These calculated values have been blurred a little, so none is exact.

As for Si on Hf's site next to Zr on Hf's site in monoclinic HfO2 (P21/c), the charge-state transition level (0/-) referenced to the VBM with approximate HSE06 comes out at about 4.69 eV.
For B on N's site in h-BN (P63/mmc) (remark: B_N(+1) may not be converged), we find the approximate r²SCAN charge-state transition level (+/0) referenced to the VBM to be about 0.41 eV.
Approximate PBE0 charge-state transition level (+/0) referenced to the VBM for a Hf–N defect pair (Hf<sub>Y</sub>–N<sub>O</sub>) in cubic yttrium oxide (Ia-3): 2.40 eV.
The entry for Al on Si's site next to N on O's site in Si2N2O (Cmc21) records the approximate HSE06 charge-state transition level (-/2-) referenced to the VBM as about 3.46 eV.
In this work, the charge-state transition level (-/2-) referenced to the VBM for Ti on Hf's site next to Y on Hf's site in HfZrO4 (Pc, an ordered alloy) at the approximate r²SCAN level is about 3.39 eV.
Going by approximate r²SCAN, the charge-state transition level (0/-) referenced to the VBM for a vacancy–H defect pair (Vac<sub>N</sub>–H<sub>i</sub>) in h-boron nitride (P6<sub>3</sub>/mmc) should be 4.6 eV.
As for Al on Ga's site next to Li on Ga's site in wurtzite GaN (P63mc), the charge-state transition level (0/-) referenced to the VBM with approximate r²SCAN comes out at 0.37 eV.
Approximate PBE0 predicts the charge-state transition level (-/2-) referenced to the VBM for W on Hf's site next to interstitial O in monoclinic HfO2 (P21/c) (remark: W_Hf–O_i(-2) is lower with its parts further apart) to be about 4.87 eV.
Approximate r²SCAN | a Ba–Li defect pair (Ba<sub>Hf</sub>–Li<sub>i</sub>) in m-hafnium oxide (remark: the host may rearrange around Ba_Hf–Li_i(+1)) | charge-state transition level (+/-) referenced to the VBM | about 0.5 eV
Next is a S–H defect pair (S<sub>O</sub>–H<sub>i</sub>) in β-gallium oxide (C2/m) (remark: S_O–H_i(+5) may not be converged; the host may rearrange around S_O–H_i(+5)), where approximate r²SCAN puts the charge-state transition level (5+/3+) referenced to the VBM at about 0.28 eV.
We consider F on O's site in α-quartz GeO2 (P3121), for which the approximate HSE06 charge-state transition level (+/-) referenced to the VBM is 4.6 eV.
The approximate r²SCAN result for the charge-state transition level (2-/3-) referenced to the VBM of Cl on O's site next to Hf on Al's site in alpha-Al2O3 (R-3c) (remark: the host may rearrange around Cl_O–Hf_Al(-2); the host may rearrange around Cl_O–Hf_Al(-3); some electrons of Cl_O–Hf_Al(-3) may be the host's own; a lower state of Cl_O–Hf_Al(-3) may be missing) is 7.01 eV.
Estimated charge-state transition level (0/-) referenced to the VBM for a B–Mg defect pair (B<sub>Si</sub>–Mg<sub>Si</sub>) in 4H-silicon carbide (remark: B_Si–Mg_Si can rearrange into a lower defect) (approximate HSE06): 0.9 eV.
Within the approximate PBE0 approximation, the charge-state transition level (+/0) referenced to the VBM for a vacancy–H defect pair (Vac<sub>Al</sub>–H<sub>i</sub>) in alpha-alumina (R-3c) (remark: the host may rearrange around v_Al–H_i(+1)) takes the value about 1.7 eV.
